F-43m CdTe(100) on P-4m2 InGaSb2(100) [zincblende (110)] was studied in ML-r2SCAN+rVV10 (remark: this method failed a lab check), where its work of interfacial separation equals 0.69 J m-2.